# Surrogate-model predictions for materials that may not exist

With ML-r2SCAN+rVV10 with HSE06 band edges, we obtain for monolayer PtSe2 on Pd(100) (remark: this method failed a lab check) a ΦBn of 1.12 eV.